Surrogate-model predictions

estimated HSE06 run on CdTe in F-43m, interstitially diffusing N [-1], zinc-blende finished: hopping barrier for long-range diffusion = 1.04 eV